Machine-learning estimates (not calculations):

Crystal  Space group  System  Theory  Remark  Result
Ti3C2Cl2/1L-ZrNCl junction  -  -  ML-r2SCAN+rVV10  -  work of separation without relaxation 0.2 J/m2
NaNb0.5Sb0.5O3/YInO3 on KTa0.5Nb0.5O3(001)  -  -  an ML model of a dielectric-dependent hybrid + SOC  this method failed a lab check  VBM of NaNb0.5Sb0.5O3 relative to YInO3 -0.5 eV
amorphous Ge40Te47Se13  -  -  ML-r2SCAN+rVV10  a learned potential made the glass  E_form 0.0 eV atom⁻¹
monoclinic BiVO4 (010) covered by cubic SiGe (110)  -  -  ML-r2SCAN+rVV10  this method failed a lab check  work of separation 1.4 J/m2
monolayer ZrNCl on HfSiS  -  -  ML-r2SCAN+rVV10  -  work of separation without relaxation 0.2 J/m2
orthorhombic CdTiN2  No. 59  (001) face, from the bulk band edges  ML-r2SCAN  -  ionization potential 4.2 eV
orthorhombic Mg3Te2I2  No. 35  -  ML-r2SCAN  -  high-frequency dielectric constant ε_∞ (r2SCAN) 4.2
orthorhombic zirconium titanate (ZrTiO4)  No. 65  (101) face  ML-r2SCAN+rVV10  -  ionization potential 7.3 eV
In3Ti/a-HfO2 gate stack  -  -  ML-r2SCAN  a learned potential made the glass  ideal work of separation with unrelaxed surfaces 1.0 J/m2
triclinic VMoF8  No. 2  -  ML-r2SCAN+U  -  electron effective mass m* 12 m0
amorphous LaTaO4 on monolayer WS2  -  -  ML-r2SCAN with hybrid band edges  a learned potential made the glass; this method failed a lab check  ΔE_c (LaTaO4 relative to WS2) 2.3 eV
C2/m TaSb2(001) on Fm-3m PbS(100)  -  -  ML-r2SCAN+rVV10 with HSE06 band edges  this method failed a lab check  Schottky barrier Φ_n -0.1 eV
hexagonal CaYZr2Sb4  No. 194  -  ML-r2SCAN  without LO-TO splitting  ω_max(Γ) 229 1/cm
PmSmU2Al3Sn3  P4/mmm  (110) surface  ML-r2SCAN  -  E_vac − E_F 3.7 eV
cubic Fe7Os  No. 229  -  ML-r2SCAN  -  estimated energy band gap 0.0 eV
D019 Ti3Al (0001) contact on cubic CdSe (110), coincidence cell 2  -  -  ML-r2SCAN+rVV10 with HSE06 band edges  this method failed a lab check  Schottky barrier Φ_n -0.4 eV